All results below come from a machine-learned surrogate that estimates what the named method would give; none is a calculation or measurement. Some random noise has been added.

For V-ended aluminium diboride-type VB2(0001) coated with Bi(0001), with N impurities at 1.4e15 cm⁻² at the boundary (remark: not checked against measurements), we find the ML-estimated r2SCAN work of adhesion (energy per area to part the interface into relaxed surfaces, leaving the impurity where the energy is lower) to be 0.1 J/m2.
For Al2O3(11-20) (corundum structure) coated with Pt(111), with Mg at 0.64 monolayer coverage at the boundary (remark: not checked against measurements), the work of separation after relaxation at the ML-estimated r2SCAN level of theory is about 1.0 J/m2.
ML-estimated r2SCAN+rVV10 | TiAl(101) on HfO2(111) (baddeleyite structure) with 11.3 Mn atoms per square nanometre between them (remark: this method failed a lab check: a work of adhesion's change between two substrates) | separation energy per unit area (after relaxation, impurity kept on the side that minimizes the energy) | 2.2 J/m2
For reference, the ML-estimated r2SCAN interfacial work of separation for Au(001) bonded to X2 oxyorthosilicate-type Y2SiO5(-111) with B at a coverage of 0.45 ML in between (remark: not checked against measurements) is 1.07 J/m2.
Turning to Ga(010) on rutile-type MgF2(110) with S at 3.4 atoms per nm² between them (remark: not checked against measurements), the ML-estimated r2SCAN work of separation after relaxation amounts to 0.4 J/m2.
With the ML-estimated r2SCAN functional, the relaxed separation work for Si3N4(0001) (β-silicon nitride structure) covered first with C at a dose of 5.3e14 cm^-2 and then with Sn(100) (remark: not checked against measurements) works out to 0.5 J/m².
The ML-estimated r2SCAN+rVV10 number for the relaxed separation work of an interface holding N impurities at 1.3e15 cm⁻² between Co(0001) and delafossite-type PdCoO2(01-12) (remark: this method has passed no lab check, and failed one on pairs that react) is about 1.82 J/m².
The ML-estimated r2SCAN number for the work of separation after relaxation of the W(110)/MoN(10-11) (δ-MoN structure) interface with 7.0 C atoms per square nanometre (remark: not checked against measurements) is 2.79 J/m2.
With ML-estimated r2SCAN, the relaxed film-substrate work of separation for the interface between Ag(001) and molybdenum disilicide-type WSi2(001) containing S at an areal density of 6.5 nm^-2 (remark: not checked against measurements) is 0.5 J/m2.
Method: ML-estimated r2SCAN; property: impurity-modified work of separation; structure: an interface holding 2/3 ML of Cl between Os(0001) and B-ended aluminium diboride-type ScB2(0001) (remark: not checked against measurements); value: 0.5 J/m².
Turning to the Cu(111)/LiTaO3(10-10) (lithium niobate structure) boundary decorated with 2.1 atoms of F per square nanometre (remark: not checked against measurements), the ML-estimated r2SCAN impurity-modified work of separation amounts to 0.8 J/m².
Checked the ML-estimated r2SCAN+rVV10 relaxed separation work (lower of the values for leaving the impurity on the film or on the substrate) for the Tl(0001)-on-anti-rutile-type Ti2N(110) interface carrying Ti at an areal density of 11.4 nm^-2 (remark: this method has passed no lab check, and failed one on pairs that react) and got about 2.7 J/m².
Within ML-estimated r2SCAN+rVV10, the work of separation (relaxed separated slabs minus the joined interface, per unit area, with the impurity on its preferred side) for W(110) in contact with TaN-ended ε-Fe2N-type Ta2N(10-11) across an interface containing S at 10.6 atoms per nm² (remark: this method has passed no lab check, and failed one on pairs that react) comes to 1.7 J/m².
If you need the relaxed work of separation for a layer of Bi(0001) on a substrate of Al-ended 211 MAX-type V2AlC(0001) with a sheet density of 1.2e15 C atoms per cm² sandwiched between them (remark: not checked against measurements), ML-estimated r2SCAN gives 0.2 J/m².
Here the relaxed separation work (lower of the values for leaving the impurity on the film or on the substrate) for a layer of Pd(111) on a substrate of Mo2C(101) (ζ-Fe2N structure) with Cr at an areal density of 4.7 nm^-2 sandwiched between them (remark: this method has passed no lab check, and failed one on pairs that react) is given by ML-estimated r2SCAN+rVV10 as 4.1 J/m2.
As for Ag(001) on HfO2(210) (polar orthorhombic hafnia structure) with 2.6e14 H atoms per square centimetre trapped beneath the film (remark: not checked against measurements), the relaxed work of separation (impurity left on the energetically preferred surface) with ML-estimated r2SCAN comes out at about 0.8 J/m².
